{"compound": "Au3Co3B2", "space_group": "P21", "method": "ML-DFT-r2SCAN", "compression modulus [GPa]": 175}
{"compound": "ordered In0.5Al0.5Se", "space_group": "Cc", "method": "ML-r2SCAN+rVV10", "compression modulus [GPa]": 26}
{"compound": "Sc7N8", "space_group": "Fm-3m", "method": "ML-DFT-r2SCAN", "compression modulus [GPa]": 194}
{"compound": "double perovskite Sr2TiMoO6", "space_group": "Fm-3m", "method": "ML-DFT-r2SCAN", "compression modulus [GPa]": 193}
{"compound": "Mg6InZn", "space_group": "C2/m", "method": "ML-DFT-r2SCAN", "compression modulus [GPa]": 44}
{"compound": "O2CBi", "space_group": "P63/mmc", "method": "ML-DFT-r2SCAN", "compression modulus [GPa]": 74}
{"compound": "LaYMnFeO6", "space_group": "Cmcm", "method": "ML-r2SCAN+U", "compression modulus [GPa]": 173}
{"compound": "Dy3ThP4", "space_group": "Cmmm", "method": "ML-DFT-r2SCAN", "compression modulus [GPa]": 99}